# Values estimated by a neural network for real and hypothetical materials

compound  symmetry  method  result
Co1 Ta5  C2  ML-r2SCAN  Drude plasma frequency 3.06 eV
Ca4 Co1 N4  I4/m  ML-r2SCAN  effective mass of electrons 6.2 m_e